formula & space group & system & theory & remark & result \\
\hline
CsB9H14 & P-1 & - & ML-DFT (r2SCAN) & without LO-TO splitting & ω$_{max}$(Γ) 2726 cm⁻¹ \\
Al$_{0.8}$B$_{0.2}$O$_{1.5}$/InP stack & - & - & ML-r²SCAN with hybrid band edges & a learned potential made the glass; this method failed a lab check & barrier height for electrons going from InP to Al$_{0.8}$B$_{0.2}$O$_{1.5}$ 3.30 eV \\
Li$_4$Pu$_2$SiSb$_2$Se$_7$ & Pnma & (010) face & ML-DFT (r2SCAN) & - & ionization potential 4.46 eV \\
silver rhodium zirconium oxide (Ag$_3$RhZrO$_5$) & P31m & - & ML-DFT (r2SCAN) & - & heat of formation -1.38 eV atom⁻¹ \\
NiMn(PO$_4$)$_2$ & P2$_1$/m & (100) face & ML-r²SCAN+U & - & γ$_{surf}$ 0.67 J/m2 \\
W contact to GaP(100) & - & - & ML-DFT (r2SCAN) & - & specific interfacial energy 1.75 J/m2 \\
SiO$_2$-La$_2$O$_3$-TiO$_2$ glass (molar ratio 74.8:22.7:2.5) & - & - & an ML model of a learned potential & - & density 3.91 g/cc \\
RuAl(110)/B$_2$O$_3$(01$\bar{1}$1) & - & - & ML-r²SCAN+rVV10 & this method failed a lab check & ideal work of separation (W$_{sep}$) 0.45 J/m2 \\
CoNiAl4 & R-3m & (10-14) surface & ML-BEEF-vdW, on RPBE's structures & - & BEEF-vdW adsorption energy of CO -1.54 eV \\
NaY2Al3Hf2O12 & I41/acd & - & ML-DFT (r2SCAN) & - & r2SCAN electronic dielectric constant 3.53 \\
Nb5C6 & P63/mcm & - & ML-DFT (r2SCAN) & - & mean linear CTE at 300 K 5.7 ppm/°C \\
Rb$_3$Ac(AsO$_4$)$_2$ & P$\bar{3}$m1 & (10$\bar{1}$0) face, from the bulk band edges & ML-hybrid DFT (HSE06) & - & ionization potential 6.27 eV \\